Sm4O4P3 (space group Amm2, orthorhombic)
functional: ML-DFT (r2SCAN)
maximum longitudinal piezoelectric stress coefficient: 0.43 C/m2

Cu6ZrMoS8 (space group F-43m)
functional: ML-DFT (r2SCAN)
maximum longitudinal piezoelectric stress coefficient: 0.12 C/m2

Sn2Be2AsP3 (space group C222, orthorhombic)
functional: ML-DFT (r2SCAN)
maximum longitudinal piezoelectric stress coefficient: 0.05 C/m2

VFe3OF9 (space group Cc)
functional: ML-r2SCAN+U and HSE06
maximum longitudinal piezoelectric stress coefficient: 0.24 C/m2

OsBa5F8 (space group I-4, tetragonal)
functional: ML-r2SCAN and HSE06
maximum longitudinal piezoelectric stress coefficient: 0.18 C/m2

Ga4CaRaO8 (space group Imm2, orthorhombic)
functional: ML-DFT (r2SCAN)
maximum longitudinal piezoelectric stress coefficient: 1.07 C/m2

Cd2Ca2TeSe3 (space group C2, monoclinic)
functional: ML-r2SCAN+rVV10 and r2SCAN
maximum longitudinal piezoelectric stress coefficient: 0.31 C/m2

ordered In0.75Sc0.25N (space group Cm, monoclinic)
functional: ML-DFT (r2SCAN)
maximum longitudinal piezoelectric stress coefficient: 1.10 C/m2

W3Ni4Cr3Ba2O24 (space group I-4, tetragonal)
functional: ML-DFT (r2SCAN)
maximum longitudinal piezoelectric stress coefficient: 0.18 C/m2

MgZnOTe (space group P63mc)
functional: ML-DFT (r2SCAN)
maximum longitudinal piezoelectric stress coefficient: 0.62 C/m2

strontium zinc silicate (space group P-421m, tetragonal)
functional: ML-DFT (r2SCAN)
maximum longitudinal piezoelectric stress coefficient: 0.05 C/m2

Y3FeO6 (space group Cmc21)
functional: ML-r2SCAN+U and HSE06
maximum longitudinal piezoelectric stress coefficient: 0.22 C/m2

GaSr3Na3As4 (space group P63mc, hexagonal)
functional: ML-r2SCAN+rVV10 and r2SCAN
maximum longitudinal piezoelectric stress coefficient: 0.37 C/m2

Mg2AgBS4 (space group I-42m, tetragonal)
functional: ML-DFT (r2SCAN)
maximum longitudinal piezoelectric stress coefficient: 0.29 C/m2

Ga4MgP4O (space group R3m, rhombohedral)
functional: ML-DFT (r2SCAN)
maximum longitudinal piezoelectric stress coefficient: 0.30 C/m2

Cd2HgTe2O (space group Cmc21)
functional: ML-r2SCAN+rVV10 and r2SCAN
maximum longitudinal piezoelectric stress coefficient: 0.47 C/m2

In4ZnAs4Te (space group I-4, tetragonal)
functional: ML-DFT (r2SCAN)
maximum longitudinal piezoelectric stress coefficient: 0.07 C/m2

aluminum perrhenate (space group R3m, rhombohedral)
functional: ML-DFT (r2SCAN)
maximum longitudinal piezoelectric stress coefficient: 0.16 C/m2

Zn2Ge2AsP3 (space group C2, monoclinic)
functional: ML-DFT (r2SCAN)
maximum longitudinal piezoelectric stress coefficient: 0.12 C/m2

NaZnAlF6 (space group P321)
functional: ML-DFT (r2SCAN)
maximum longitudinal piezoelectric stress coefficient: 0.02 C/m2

Cs3Sr3GaAs4 (space group P63mc)
functional: ML-r2SCAN+rVV10 and r2SCAN
maximum longitudinal piezoelectric stress coefficient: 0.19 C/m2

GaCu2GdSr2O7 (space group Ima2, orthorhombic)
functional: ML-r2SCAN and HSE06
maximum longitudinal piezoelectric stress coefficient: 0.55 C/m2

In5AgTe4S4 (space group P-42m, tetragonal)
functional: ML-r2SCAN+rVV10 and r2SCAN
maximum longitudinal piezoelectric stress coefficient: 0.26 C/m2

TiMgAg2Se4 (space group I-4, tetragonal)
functional: ML-r2SCAN+rVV10 and r2SCAN
maximum longitudinal piezoelectric stress coefficient: 0.26 C/m2

lithium niobate (space group R3c, rhombohedral)
functional: ML-DFT (r2SCAN)
maximum longitudinal piezoelectric stress coefficient: 4.72 C/m2

AgBSe2 (space group I-42d, tetragonal)
functional: ML-DFT (r2SCAN)
maximum longitudinal piezoelectric stress coefficient: 0.24 C/m2

SnCoAg2Se2S2 (space group C2, monoclinic)
functional: ML-r2SCAN+rVV10 and r2SCAN
maximum longitudinal piezoelectric stress coefficient: 0.24 C/m2

MnMgGe2O6 (space group R3, rhombohedral)
functional: ML-r2SCAN+U and HSE06
maximum longitudinal piezoelectric stress coefficient: 0.20 C/m2

Ag2CdSiS4 (space group Pmn21)
functional: ML-DFT (r2SCAN)
maximum longitudinal piezoelectric stress coefficient: 0.41 C/m2

Ag2MgGeS4 (space group I-42m)
functional: ML-DFT (r2SCAN)
maximum longitudinal piezoelectric stress coefficient: 0.32 C/m2

IrBeSbSe2 (space group Pca21, orthorhombic)
functional: ML-r2SCAN+rVV10 and r2SCAN
maximum longitudinal piezoelectric stress coefficient: 0.19 C/m2

AgLiSiS3 (space group Pm, monoclinic)
functional: ML-r2SCAN+rVV10 and r2SCAN
maximum longitudinal piezoelectric stress coefficient: 0.25 C/m2